Values estimated by a neural network for materials that may not exist.

crystal, theory, remark, result
Al0.6875Ga0.3125As0.5625P0.4375–AlxGa1−xP (x = 0.3125) heterointerface (substrate: GaAs0.1875P0.8125(001)), ML-HSE06+SOC, this method failed a lab check, ΔE_c (Al0.3125Ga0.6875P relative to Al0.6875Ga0.3125As0.5625P0.4375) 0.14 eV
In0.5Al0.0625Ga0.4375As–In0.5Al0.25Ga0.25As heterointerface (substrate: AlAs0.4375Sb0.5625(110)), ML-HSE06+SOC, this method failed a lab check, ΔE_c (In0.5Al0.25Ga0.25As relative to In0.5Al0.0625Ga0.4375As) 0.17 eV
ZnxCd1−xSe (x = 0.3125)–Cd0.25Mg0.75S0.4375Se0.5625 heterointerface (substrate: GaAs(110)), ML-HSE06+SOC, this method failed a lab check, ΔE_c (Cd0.25Mg0.75S0.4375Se0.5625 relative to Zn0.3125Cd0.6875Se) 0.69 eV
AlAs–InxGa1−xP (x = 0.875) heterointerface (substrate: In0.125Ga0.875As(001)), ML-HSE06+SOC, this method failed a lab check, ΔE_c (In0.875Ga0.125P relative to AlAs) -0.29 eV
Si0.75Ge0.15625Sn0.09375–InxGa1−xP (x = 0.625) heterointerface (substrate: Si0.25Ge0.75(001)), ML-HSE06+SOC, this method failed a lab check, ΔE_c (In0.625Ga0.375P relative to Si0.75Ge0.15625Sn0.09375) 0.29 eV
In0.375Al0.375Ga0.25As–GaAs1−xSbx (x = 0.625) heterointerface (substrate: In0.25Ga0.75Sb(001)), ML-HSE06+SOC, this method failed a lab check, ΔE_c (GaAs0.375Sb0.625 relative to In0.375Al0.375Ga0.25As) 0.05 eV
Si1−xGex (x = 0.90625)–AlxGa1−xAs (x = 0.125) heterointerface (substrate: Si0.40625Ge0.59375(001)), ML-HSE06+SOC, this method failed a lab check, ΔE_c (Al0.125Ga0.875As relative to Si0.09375Ge0.90625) 0.01 eV
In0.6875Ga0.3125As0.625P0.375–AlAs1−xSbx (x = 0.125) heterointerface (substrate: InP(001)), ML-HSE06+SOC, this method failed a lab check, ΔE_c (AlAs0.875Sb0.125 relative to In0.6875Ga0.3125As0.625P0.375) 0.57 eV
In0.625Ga0.375As0.75P0.25–InxGa1−xAs (x = 0.75) heterointerface (substrate: InP(001)), ML-HSE06+SOC, this method failed a lab check, ΔE_c (In0.75Ga0.25As relative to In0.625Ga0.375As0.75P0.25) -0.17 eV
InxAl1−xAs (x = 0.75)–Hg0.1875Zn0.375Mg0.4375S heterointerface (substrate: AlP(001)), ML-HSE06+SOC, this method failed a lab check, ΔE_c (Hg0.1875Zn0.375Mg0.4375S relative to In0.75Al0.25As) 0.22 eV
MgS1−xTex (x = 0.25)–In0.375Al0.625As0.75P0.25 heterointerface (substrate: InP(001)), ML-HSE06+SOC, this method failed a lab check, ΔE_c (In0.375Al0.625As0.75P0.25 relative to MgS0.75Te0.25) -0.28 eV
GaP–AlAs1−xPx (x = 0.1875) heterointerface (substrate: GaAs(001)), ML-HSE06+SOC, this method failed a lab check, ΔE_c (AlAs0.8125P0.1875 relative to GaP) -0.02 eV